formula & space group & theory & remark & highest Γ-point phonon frequency [cm⁻¹] \\
\hline
MnYF₅ & C2/c & ML-r²SCAN+U & without LO-TO splitting & 529 \\
CuGaF₅ & P-1 & ML-r2SCAN & without LO-TO splitting & 618 \\
K₁₀Nd₆VP₁₀S₄₁ & C2/c & ML-r2SCAN & without LO-TO splitting & 626 \\
NiV₂O₆ & C2/m & ML-r²SCAN+rVV10 & without LO-TO splitting & 942 \\
La2Rh4PtAs3 & P-4m2 & ML-r2SCAN & without LO-TO splitting & 249 \\
ordered Mg₀.₅Zn₀.₅Se & Pmn2₁ & ML-HSE06 & without LO-TO splitting & 309 \\
Sr₂(PO₄)I & P2₁/c & ML-r2SCAN & without LO-TO splitting & 1127 \\
ScTi₃NiSn₂O₁₃ & P1 & ML-r²SCAN+U & without LO-TO splitting & 767 \\
Ca₂NpCo₅Cu₂O₁₂ & P2₁/c & ML-r²SCAN+U & without LO-TO splitting & 663 \\
GdNb(PO₄)₂ & P2₁/m & ML-r2SCAN & without LO-TO splitting & 1182 \\
Ag₃HF₆ & P2₁/c & ML-r2SCAN & without LO-TO splitting & 1837 \\
Ca₂OBr₂ & Ibam & ML-r2SCAN & without LO-TO splitting & 493 \\
Cs₂P₂S₆ & Immm & ML-r²SCAN+rVV10 & without LO-TO splitting & 669 \\
CaSb₂F₁₂ & P-1 & ML-r²SCAN+rVV10 & without LO-TO splitting & 689 \\
Cs21YCu8Te14Se2 & P1 & ML-r2SCAN & without LO-TO splitting & 262 \\
YTi₂V₄Cr₂Si₆₀ & P-6m2 & ML-r2SCAN & without LO-TO splitting & 497 \\
ordered Pa₃In₀.₅Ga₀.₅N₆ & P-1 & ML-r²SCANh & without LO-TO splitting & 727 \\
Pb2NiPuO8 & Cmmm & ML-r²SCAN+U & without LO-TO splitting & 696 \\
PbIn₄Te₇ & Pmn2₁ & ML-r2SCAN & without LO-TO splitting & 188 \\
Li₂Al₂V₃CrO₁₀ & R-3m & ML-r²SCAN+U & without LO-TO splitting & 750 \\
Tl₂F₃ & C2/m & ML-r2SCAN & without LO-TO splitting & 373 \\
YO(IO₃) & Pca2₁ & ML-r²SCAN+rVV10 & without LO-TO splitting & 806 \\
Fr₃Pb₂F₇ & I4/mmm & ML-r2SCAN & without LO-TO splitting & 315 \\
NaSr₃TaO₆ & R-3c & ML-r2SCAN & without LO-TO splitting & 716 \\